Surrogate-model predictions

ML-r²SCAN+rVV10 gives Li(110) on BaF2(110) (fluorite structure) (remark: this method failed a lab check: a work of adhesion's change between two substrates) a work of separation (WoS) of 0.62 J m-2.

ML-r²SCAN+rVV10 gives NiAl(110) on SnO2(110) (rutile structure) (remark: this method failed a lab check: a work of adhesion's change between two substrates) a work of separation (WoS) of 1.76 J m-2.

ML-r²SCAN+rVV10 gives a Cu3TaTe4(110) (P-43m)/BaSnO3(110) (Pm-3m) stack a work of interfacial separation of 0.86 J m-2.

ML-r²SCAN+rVV10 gives P6/mmm YGa2(10-11) on Pnma PdGe(111) a work of interfacial separation of 2.31 J m-2.

ML-r²SCAN+rVV10 predicts that a Ge(100) (Fd-3m)/InSe(0001) (R3m) stack has a work of interfacial separation of 0.36 J m-2.

ML-r²SCAN+rVV10 gives an YB4(100) (P4/mbm)/CaAgP(10-10) (P-62m) stack (remark: this method failed a lab check: work of separation) a work of interfacial separation of 3.31 J m-2.

ML-r²SCAN+rVV10 gives a ZrW2(110) (Fd-3m)/Ti5Al2C3(0001) (R-3m) stack a work of interfacial separation of 4.45 J m-2.

ML-r²SCAN+rVV10 gives a CdS(100) (F-43m)/Ba2NF(10-14) (R-3m) stack a work of interfacial separation of 1.19 J m-2.

ML-r²SCAN+rVV10 gives a TmIn3(100) (Pm-3m)/Nb3Se4(10-10) (P6_3/m) stack a work of interfacial separation of 1.45 J m-2.

ML-r²SCAN+rVV10 gives a HgF2(111) (Fm-3m)/CuCl(111)A (F-43m) stack a work of interfacial separation of 0.8 J m-2.

ML-r²SCAN+rVV10 predicts that an AuZn(110) (Pm-3m)/MnAl(001) (P4/mmm) stack has a work of interfacial separation of 2.87 J m-2.

ML-r²SCAN+rVV10 gives a Ti3Al(10-10) (P6_3/mmc)/MoP(10-10) (P-6m2) stack a work of interfacial separation of 4.28 J m-2.

ML-r²SCAN+rVV10 predicts that a DyH2(111) (Fm-3m)/Ru7B3(0001) (P6_3mc) stack has a work of interfacial separation of 3.5 J m-2.

ML-r²SCAN+rVV10 predicts that Fm-3m AcH2(111) on P63/mmc Mg(0001) has a work of interfacial separation of 1.09 J m-2.

ML-r²SCAN+rVV10 predicts that Fm-3m Ar(100) on R-3c LaAlO3(10-14) has a work of interfacial separation of 0.19 J m-2.

ML-r²SCAN+rVV10 predicts that a Bi2TeO6(010) (Cmce)/CaO(100) (Fm-3m) stack has a work of interfacial separation of 1.06 J m-2.